Rough figures, taken from calculations and perturbed at random.

Density functional theory with approximate HSE06 puts the metastable trap depth Ec − Et (3+/2+) for C on N's site next to Sc on Al's site in wurtzite AlN (P63mc) at 5.29 eV.
Approximate r2SCAN puts the migration energy in the (-1 0 2) plane for In migration by the interstitial mechanism in HfO2 (P21/c, monoclinic, charge +3) at 1.95 eV.
[approximate HSE06] The association energy (neutral defects, positive if bound) for F on O's site next to interstitial H in HfO2 (Pca21) is 3.5 eV.
Entry for a Sc dopant on a Hf site paired with a Zr dopant on a Hf site in ferroelectric orthorhombic HfO2: approximate PBE0 association energy (Sc_Hf′ + Zr_Hf× -> (Sc_Hf-Zr_Hf)′, positive if bound) = -0.1 eV.
The ΔEm for 3D migration that approximate HSE06 assigns to He migration by the interstitial mechanism in ZnS (F-43m, zinc-blende, charge 0) is about 0.86 eV.
Checked the approximate r2SCAN trap level Et − Ev (0/−) for C on Si's site next to interstitial C in diamond cubic Si (Fd-3m) and got about 0.92 eV.
System: migration of the F interstitial in anatase TiO2 (I4_1/amd, q = -1); functional: approximate r2SCAN; ΔEm for 3D migration: about 0.17 eV.
Method: approximate r2SCAN+rVV10 with HSE06 band edges; property: CBO (Mg(OH)2 relative to MoSe2); structure: the Mg(OH)2/MoSe2 vdW heterojunction; value: about 2.63 eV.
Within the approximate r2SCAN approximation, the segregation energy from bulk Al0.25Ga0.75N for Sn_Al or Sn_Ga at the Al0.25Ga0.75N/GaN(0001) interface (sheet concentration of 0.95×10¹⁴ atoms/cm²) takes the value -0.05 eV.
[approximate r2SCAN] The segregation energy from bulk GaN for In in place of Al or Ga at the interface of AlN on GaN(0001) (0.71×10¹⁴ per cm²) is about -0.2 eV.
At the approximate r2SCAN level, the E(d = 4.47 Å) − E(nearest pair) for q = -1 (lowest found) for a Be dopant on a Ga site paired with an In dopant on a Ga site in β-Ga2O3 is about 0.11 eV.
The approximate r2SCAN prediction for the Eb (solute–vacancy, positive = attractive) of Ag migration by the vacancy mechanism in Rh (Fm-3m, fcc, on Rh's site, paired with a vacancy of Rh) is 0.14 eV.
The n-type Schottky barrier that approximate r2SCAN with HSE06 band edges assigns to ScH2 on a ZnSe(001) substrate (remark: this method failed its lab check) is 0.44 eV.
With approximate HSE06, the segregation energy from bulk Si0.25Ge0.75 for substitutional Bi on Ge or Si sites at the Ge/Si0.25Ge0.75(001) interface (sheet concentration of 1.59×10¹⁴ atoms/cm²) (remark: the alloy is an ordered stand-in) is -0.06 eV.
The approximate HSE06 result for the segregation energy from bulk In0.25Ga0.75As of Sn_Ga or Sn_In at the In0.25Ga0.75As/GaAs(001) interface (sheet concentration of 1.56×10¹⁴ atoms/cm²) is about 0.11 eV.
Question: For a F dopant on an O site paired with a F dopant on an O site in α-Al2O3, what is the metastable trap depth Ec − Et (+/0) in approximate HSE06? Answer: 1.67 eV.
When S_Ge or S_Si at the Si0.5Ge0.5/Si(110) interface (sheet concentration of 1.19×10¹⁴ atoms/cm²) (remark: the alloy is an ordered stand-in) is treated with approximate r2SCAN, the energy change on moving the impurity from the main interface site to a substitutional site in the second atomic layer of Si is about 0.10 eV.
Based on approximate HSE06, the metastable trap level Et − Ev (+/0) for a Hf dopant on an Al site paired with H at an interstitial site in alpha-Al2O3 (R-3c) is estimated at 3.4 eV.
